Machine-learned estimates follow: all values approximate what the named method would give, and none is a calculation or measurement. Some random noise has been added.

Using ML-r2SCAN, we find that the relaxed separation energy per unit area for a layer of Ni(111) on a substrate of rock salt-structured VN(110) with 8.4 atoms of N per square nanometre sandwiched between them (remark: not checked against measurements) is about 2.2 J m⁻².
The ML-HSE06 value of the binding energy (separated minus paired, all defects neutral) for one In atom in place of a host W atom and P substituting for S in adjacent positions in the 1L WS<sub>2</sub> lattice is 0.7 eV.
The ML-HSE06 value of the binding energy of the complex (positive = bound) for neutral defects for the Cr$_\text{Ge}$–As$_\text{Ge}$ pair in Ge is 1.7 eV.
In the case of substitutional Zn placed at the CaSi-on-Si(110) interface (remark: an idealized interface), the segregation energy (minimum dopant energy over interface sites minus its energy within the semiconductor) from ML-r2SCAN is -1.2 eV.
For a pair made of barium on a lattice site and beryllium on a lattice site in germanium, we find the ML-HSE06 binding energy (positive if they attract) (between neutral defects) to be 1.4 eV.
